1. Bi₁₆Zr₇GeO₄₀(001) surface (Cm): ML-DFT (r2SCAN) surface energy 0.65 J/m²
2. Pd6BaTe (Fm-3m), (111) surface: ML-DFT (r2SCAN) surface energy 0.75 J/m²
3. Mg₂TeS(001) surface (Pnma): ML-r²SCAN+rVV10 surface energy 0.48 J/m²
4. CuCdAlS₃(001) surface (C222₁): ML-r²SCAN+rVV10 surface energy 0.73 J/m²
5. Rb3FeO3 (P-1), (101) surface: ML-r²SCAN+U surface energy 0.34 J/m²
6. Zr₂Ta₆Fe₁₁(101̄3) surface (P6̄m2): ML-DFT (r2SCAN) surface energy 2.73 J/m²
7. InHfF₇(100) surface (P2₁/c): ML-DFT (r2SCAN) surface energy 0.60 J/m²
8. La₅Co₂B₆(100) surface (Fmm2): ML-DFT (r2SCAN) surface energy 0.90 J/m²
9. AgHfO(AsO₄) (C2/c), (101̄) slab: ML-DFT (r2SCAN) surface energy 0.74 J/m²
10. PdCu2Zn (P4/mmm), (001) surface: ML-DFT (r2SCAN) surface energy 1.66 J/m²
11. Mg6PdPt5 (Cmmm), (201) surface: ML-DFT (LDA) surface energy 1.62 J/m²
12. Hf₂CuN(101) surface (Cmcm): ML-DFT (r2SCAN) surface energy 1.83 J/m²
13. Mg₂PdF₆(210) surface (P4₂/mnm): ML-r²SCAN+U surface energy 0.86 J/m²
14. CuV₂O₆(001) surface (P2₁/c): ML-DFT (r2SCAN) surface energy 0.53 J/m²
15. Cs₂As₃(012) surface (Fmmm): ML-DFT (r2SCAN) surface energy 0.16 J/m²
16. PdRe (P4/nmm), (103) surface: ML-DFT (r2SCAN) surface energy 2.35 J/m²
17. Cu₅Se₆(001) surface (C2/m): ML-r²SCAN+rVV10 surface energy 0.34 J/m²
18. LiMg₂InTe₄(112) surface (I4̄): ML-r²SCAN+rVV10 surface energy 0.52 J/m²
19. AlV2O6F·2H2O (C2/m), (40-1) surface: ML-r²SCAN+rVV10 surface energy 0.56 J/m²
20. ScRh₃Ge₂(110) surface (Imma): ML-DFT (r2SCAN) surface energy 1.67 J/m²
21. CoZn₃(100) surface (P4₂/mnm): ML-r²SCAN+rVV10 surface energy 1.59 J/m²
22. Y2Ge (Pnma), (100) surface: ML-r²SCAN+rVV10 surface energy 1.30 J/m²
23. La₄Au₃CuSi₄Zr₁₂(010) surface (C222): ML-DFT (r2SCAN) surface energy 1.23 J/m²
24. C13H6F5N (P-1), (01-4) surface: ML-r²SCAN+rVV10 surface energy 0.12 J/m²